Estimates from a network trained on simulations for known or invented materials.

- ZrO2-Al2O3-HfO2-BaO glass (25.4 mol% HfO2, 15.6 mol% Al2O3 and 12.7 mol% BaO, balance ZrO2): ML-r2SCAN+rVV10 (remark: a learned potential made the glass) formation energy -3.54 eV/atom
- amorphous Si66C34 at 2.594 g/cm³: ML-r2SCAN+rVV10 (remark: a learned potential made the glass) formation energy 0.23 eV/atom
- non-crystalline B27In12W61: ML-DFT (r2SCAN) (remark: a learned potential made the glass) formation energy 0.26 eV/atom
- Al0.7Hf0.19Ta0.11OxNy glass (N/(N+O) = 0.5): ML-r2SCAN+rVV10 (remark: a learned potential made the glass) formation energy -2.31 eV/atom
- amorphous Ga61Ni28Al11: ML-DFT (r2SCAN) (remark: a learned potential made the glass) formation energy -0.15 eV/atom
- Nb30Se25Sr45 glass: ML-r2SCAN+rVV10 (remark: a learned potential made the glass) formation energy -0.65 eV/atom
- GeO2/CaO/Al2O3-doped SiO2 glass (11.4 mol% GeO2, 7.3 mol% CaO and 3.6 mol% Al2O3): ML-r2SCAN+rVV10 (remark: a learned potential made the glass) formation energy -2.87 eV/atom
- Y2O3-SiO2-TiO2 glass (35.1 mol% Y2O3 and 20.3 mol% TiO2, balance SiO2): ML-r2SCAN+rVV10 (remark: a learned potential made the glass) formation energy -3.52 eV/atom
- amorphous Fe46Ge40W10Al4: ML-DFT (r2SCAN) (remark: a learned potential made the glass) formation energy 0.20 eV/atom
- TiO2-Al2O3-HfO2-SiO2 glass (17.4 mol% HfO2, 14.1 mol% SiO2 and 8.7 mol% Al2O3, balance TiO2): ML-r2SCAN+rVV10 (remark: a learned potential made the glass) formation energy -3.30 eV/atom
- C0.46H0.25Si0.24N0.05 glass (density 2.098 g/cm³): ML-r2SCAN+rVV10 (remark: a learned potential made the glass) formation energy 0.15 eV/atom
- amorphous Mo62Cu20Al18: ML-DFT (r2SCAN) (remark: a learned potential made the glass) formation energy 0.17 eV/atom
- La2O3-Ta2O5-HfO2-Al2O3 glass (34.1 mol% La2O3, 21.1 mol% Ta2O5 and 7.3 mol% Al2O3, balance HfO2): ML-r2SCAN+rVV10 (remark: a learned potential made the glass) formation energy -3.55 eV/atom
- TeO2-Al2O3 glass (32.5 mol% Al2O3, balance TeO2): ML-r2SCAN+rVV10 (remark: a learned potential made the glass) formation energy -2.01 eV/atom
- Si0.8Ge0.2OxNy glass (N/(N+O) = 0.47): ML-r2SCAN+rVV10 (remark: a learned potential made the glass) formation energy -1.77 eV/atom
- Ti0.88Ge0.12O2 glass: ML-r2SCAN+rVV10 (remark: a learned potential made the glass) formation energy -3.10 eV/atom
- Ge41In15Si19Te25 glass: ML-r2SCAN+rVV10 (remark: a learned potential made the glass) formation energy 0.05 eV/atom
- Sn0.85Ge0.15O2 glass: ML-r2SCAN+rVV10 (remark: a learned potential made the glass) formation energy -1.71 eV/atom
- Zr0.1Si0.9 glass: ML-DFT (r2SCAN) (remark: a learned potential made the glass) formation energy 0.16 eV/atom
- Ge26In25Se49 glass: ML-r2SCAN+rVV10 (remark: a learned potential made the glass) formation energy -0.32 eV/atom
- non-crystalline Co77Hf15W8: ML-DFT (r2SCAN) (remark: a learned potential made the glass) formation energy 0.05 eV/atom
- GeO2-WO3-Al2O3-B2O3 glass (19.7 mol% WO3, 8.7 mol% Al2O3 and 6.9 mol% B2O3, balance GeO2): ML-r2SCAN+rVV10 (remark: a learned potential made the glass) formation energy -2.06 eV/atom
- Hf0.87Nb0.13O2.065 glass: ML-r2SCAN+rVV10 (remark: a learned potential made the glass) formation energy -3.61 eV/atom
- TiO2-La2O3-HfO2 glass (20 mol% HfO2 and 17.6 mol% La2O3, balance TiO2): ML-r2SCAN+rVV10 (remark: a learned potential made the glass) formation energy -3.58 eV/atom
- Ga0.6Te0.4 glass: ML-r2SCAN+rVV10 (remark: a learned potential made the glass) formation energy -0.17 eV/atom
- non-crystalline Al43Ni36W21: ML-DFT (r2SCAN) (remark: a learned potential made the glass) formation energy -0.18 eV/atom
- ZnO-GeO2-Ga2O3 glass (42.8 mol% GeO2 and 7 mol% Ga2O3, balance ZnO): ML-r2SCAN+rVV10 (remark: a learned potential made the glass) formation energy -1.72 eV/atom
- Al0.76Sr0.17Hf0.07O1.45 glass: ML-r2SCAN+rVV10 (remark: a learned potential made the glass) formation energy -3.31 eV/atom
- La0.65Al0.35OxNy glass (N/(N+O) = 0.4): ML-r2SCAN+rVV10 (remark: a learned potential made the glass) formation energy -2.65 eV/atom
- amorphous Fe64Mg27Nb9 oxynitride with 15% N: ML-r2SCAN+rVV10 (remark: a learned potential made the glass) formation energy -2.06 eV/atom
- amorphous Al76Hf24 oxynitride with 8% N: ML-r2SCAN+rVV10 (remark: a learned potential made the glass) formation energy -3.18 eV/atom
- amorphous Zr51As49: ML-r2SCAN+rVV10 (remark: a learned potential made the glass) formation energy -1.05 eV/atom